| crystal | space group | theory | reflectance (dip in reflectance) [%] |
|---|---|---|---|
| Rh₂SnNi₂ZnHf₂ | Pm | ML-DFT (r2SCAN) | 43 |
| Ru₄U₃P₄ | Immm | ML-DFT (r2SCAN) | 49 |
| Hf₃PdSi₂Al₃ | Cm | ML-DFT (r2SCAN) | 48 |
| Ag3RuCl8 | C222 | ML-r2SCAN+rVV10 | 12 |